ML-r²SCAN+rVV10 gives amorphous In–Ga–Zn–O (30.9 at.% In, 6.5 at.% Ga, 3.3 at.% Zn and 59.3 at.% O) (remark: a learned potential made the glass) a mass per unit volume of 6.59 g/cm^3.
ML-r²SCAN gives amorphous Si–Ta–Sc–O (21.3 at.% Si, 6.3 at.% Ta, 5.6 at.% Sc and 66.8 at.% O) (remark: a learned potential made the glass) an estimated band gap E_g including band-tail states of 4.06 eV.
ML-r²SCAN predicts that Na and Lu on each other's sites in NaLuZn2F8 [I422] (charge: 0) has a defect formation energy E_form of a closely spaced antisite pair of 1.02 eV.
ML-r²SCAN predicts that Rb2La11Al11O34 [P321, #150] (remark: without LO-TO splitting) has a highest Γ-point phonon frequency of 823 cm⁻¹.